A fitted model's guesses for known or invented materials (not calculations)

We ran ML-r²SCAN on a neutral titanium monovacancy (V_Ti) in BaTi3Ga5 intermetallic (P2_1/m) (in the titanium-rich limit) and found that its formation enthalpy is 1.78 eV. We ran ML-r²SCAN on a neutral F vacancy in YOF (P4/nmm) (F-rich) and found that its formation enthalpy is 6.79 eV.